Estimated by a model fitted to DFT

formula; functional; remark; work of separation [J m-2]
P6_3/mmc Co(0001)/F-43m SiGe(110) junction; surrogate r²SCAN+rVV10; this method failed a lab check: work of separation; 3.08
Ni(001)/C54-type TiSi2(111); surrogate r²SCAN+rVV10; this method has passed no lab check, and failed one on pairs that react; 4.73